A machine-learned model estimated all of the following values to approximate the stated functional; they are not calculations or measurements. Some random noise has been added.

Checked the ML-r²SCAN interfacial dopant segregation energy for the amorphous Al0.6Hf0.4O1.7/SiGe(001) heterointerface hosting the Al_Si substitutional defect (remark: an idealized interface; a learned potential made the glass) and got about -1.1 eV.
For the interface segregation energy (referenced to the dopant inside the semiconductor, negative if the best interface site attracts it) for one bismuth atom in place of a host Si atom in the interfacial region of TaRh3/Si(110) (remark: an idealized interface), the ML-r²SCAN value is -1.1 eV.
System: substitutional aluminum on the Ge site at the interface of Re on Ge(001) (remark: an idealized interface); functional: ML-r²SCAN; segregation energy: -0.9 eV.
The ML-r²SCAN result for the best-site segregation energy of the F_i defect at the plane of contact between Co (hcp) and Si(001) (remark: an idealized interface) is -1.77 eV.
This section concerns an extra aluminum atom between lattice sites at the interface between La and SiGe(001) (remark: an idealized interface), whose bulk-to-interface segregation energy in ML-r²SCAN is about -2.5 eV.
ML-r²SCAN solute segregation energy (energy with the dopant at its preferred interface site less that with it in the semiconductor) for an interface between Ta2Co and Si(001) containing chlorine at an interstitial site (remark: an idealized interface): about -3.38 eV.
The ML-r²SCAN data give the interface segregation energy (lowest-energy interface site minus semiconductor bulk site) for interstitial vanadium at the junction of NiSi2 and SiGe(001) (remark: an idealized interface) as -3.0 eV.
In the case of the palladium interstitial in the interfacial region of ErSi/SiGe(001) (remark: an idealized interface), the segregation energy (final minus initial energy as the dopant leaves the semiconductor interior for the best interface site) from ML-r²SCAN is -2.8 eV.
Modelling an interface between Zr5Ge3 and SiGe(110) containing boron at a site normally held by Si (remark: an idealized interface) with ML-r²SCAN, one finds that the interfacial segregation energy (energy at the preferred interface site, taking the semiconductor interior as zero) is -0.7 eV.
At the ML-r²SCAN level, the segregation energy (dopant energy at the best interface site minus that inside the semiconductor) for gallium on the Si sublattice located at the SiGe(001)/Lu boundary (remark: an idealized interface) is about 0.25 eV.
